Estimated by a model fitted to DFT

Compound; Theory; Remark; Result
Co₂FeAl(111) with a WC(101̄0) overlayer; ML-estimated r2SCAN+rVV10; -; separation work 4.62 J m⁻²
Au(110) with a VB(010) overlayer; ML-estimated r2SCAN+rVV10; -; separation work 3.84 J m⁻²
P21/c ZnAs2(100) on Cmc21 Cs2S3(010); ML-estimated r2SCAN+rVV10; -; separation work 0.45 J m⁻²
Re(0001) on BaWO4(101) (scheelite structure); ML-estimated r2SCAN+rVV10; this method failed a lab check: a work of adhesion's change between two substrates; ideal work of separation (W_sep) 0.6 J m⁻²
AlPO₄(0001) with a SeO₂(100) overlayer; ML-estimated r2SCAN+rVV10; -; separation work 1.09 J m⁻²
P63/mcm Hf5Al3N(10-10) on Fm-3m Co2FeSi(110); ML-estimated r2SCAN+rVV10; -; separation work 4.03 J m⁻²
Mg(0001) coating on LiGaO₂(010); ML-estimated r2SCAN+rVV10; this method failed a lab check: a work of adhesion's change between two substrates; ideal work of separation (W_sep) 1.42 J m⁻²
RbTmO₂(101̄4) with a Sr₂NI(101̄4) overlayer; ML-estimated r2SCAN+rVV10; -; separation work 0.73 J m⁻²
P63/mcm Ti5Si3(0001) on Im-3m Mo(100); ML-estimated r2SCAN+rVV10; -; separation work 4.33 J m⁻²
Cmcm InBr(010) on P3121 GeO2(10-11); ML-estimated r2SCAN+rVV10; -; separation work 0.84 J m⁻²
YbSi₂(112̄0) with a Pd(111) overlayer; ML-estimated r2SCAN+rVV10; -; separation work 3.91 J m⁻²
PbTe(100) with a TiAl₃(101) overlayer; ML-estimated r2SCAN+rVV10; this method failed a lab check: work of separation; separation work 1.47 J m⁻²
body-centered cubic W(100) with a Mo(110) overlayer; ML-estimated r2SCAN+rVV10; -; separation work 5.98 J m⁻²
MoSe₂(0001) with a PdTe(101̄0) overlayer; ML-estimated r2SCAN+rVV10; this method failed a lab check: work of separation; separation work 0.31 J m⁻²
Ba₃GeO(010) with a KPrO₂(101̄4) overlayer; ML-estimated r2SCAN+rVV10; -; separation work 0.69 J m⁻²
Sb(0001) with a Zr(101̄0) overlayer; ML-estimated r2SCAN+rVV10; -; separation work 2.33 J m⁻²
Pd(110) with a ThIr₅(0001) overlayer; ML-estimated r2SCAN+rVV10; -; separation work 4.22 J m⁻²
ZrGe(010) with a LuS(100) overlayer; ML-estimated r2SCAN+rVV10; -; separation work 1.67 J m⁻²
HoTe(100) with a BaAg₂(112) overlayer; ML-estimated r2SCAN+rVV10; -; separation work 1.11 J m⁻²
LuRh₂(110) with an ErMg(110) overlayer; ML-estimated r2SCAN+rVV10; -; separation work 3.65 J m⁻²
NbRh₃(100) with a Ni₃Sn₄(100) overlayer; ML-estimated r2SCAN+rVV10; -; separation work 3.88 J m⁻²
Fd-3m YNi2(100) on P41212 SiO2(001); ML-estimated r2SCAN+rVV10; this method failed a lab check: work of separation; separation work 4.27 J m⁻²
TlCl(100) with a Pd₄S(110) overlayer; ML-estimated r2SCAN+rVV10; this method failed a lab check: work of separation; separation work 1.08 J m⁻²
Al(111) coating on Ni₂B(101); ML-estimated r2SCAN+rVV10; this method has passed no lab check, and failed one on pairs that react; ideal work of separation (W_sep) 4.07 J m⁻²